{"formula": "rhombohedral Ba₂Zn₁₇", "sg": "#166", "xc": "ML-r2SCAN meta-GGA", "vibrational free energy (298 K) [meV/atom]": -46}
{"formula": "orthorhombic MgB₇(011)/cubic GeTe(110) heterointerface", "xc": "ML-r2SCAN+rVV10 with HSE06 band edges", "conduction offset (film less substrate) [eV]": 0.7}